# A fitted model's guesses

NbSn₂/6H-SiC(0001̄) contact by ML-r2SCAN with HSE06 band edges (remark: this method failed a lab check) -> Φ_Bn 1.79 eV